Estimated by a model fitted to DFT

1. zinc-blende InP (F-43m), N on P's site next to Sc on In's site: ML-HSE06 binding energy for all-neutral constituents 0.2 eV
2. bixbyite In2O3, Te occupying one O site and the Ti_In substitutional defect on neighbouring sites: surrogate HSE06 charge-neutral pair binding energy 0.38 eV
3. tetragonal SrTiO3, C on O's site next to Ni on Ti's site: ML-predicted HSE06 binding energy (attraction positive) for C_O(+6) + Ni_Ti(-2) → C_O–Ni_Ti(+4) 1.58 eV
4. elemental silicon, vanadium in an interstitial position complexed with scandium on a lattice site: estimated HSE06 binding energy (($\mathrm{Sc_{Si}}$–$\mathrm{vanadium_{i}}$)$^{+2}$ formed from $\mathrm{Sc_{Si}}^{0}$ + $\mathrm{vanadium_{i}}^{+2}$, positive means attraction) 1.17 eV